silver indium disulfide [I-42d], N on the S site (NS) | ML-r²SCAN with HSE06 band edges (remark: further charges may be stable) | acceptor ionization energy (0/-1): 0.68 eV